Surrogate-model predictions

{"formula": "Ir3Ge7(110) (Im-3m)/Sr3SnO(100) (Pm-3m) interface", "xc": "surrogate r2SCAN+rVV10", "work of separation [J/m²]": 1.68}
{"formula": "Bi2Sn2O7(110) (Fd-3m)/LaAlO3(10-14) (R-3c) interface", "xc": "surrogate r2SCAN+rVV10", "work of separation [J/m²]": 1.29}
{"formula": "Imm2 Cu2SnTe3(010) on Pnma Ca2Si(100)", "xc": "surrogate r2SCAN+rVV10", "remark": "this method failed a lab check: work of separation", "work of separation [J/m²]": 1.41}
{"formula": "Ru(10-11) (P6_3/mmc)/Na2Se(110) (Fm-3m) interface", "xc": "surrogate r2SCAN+rVV10", "remark": "this method failed a lab check: work of separation", "work of separation [J/m²]": 1.37}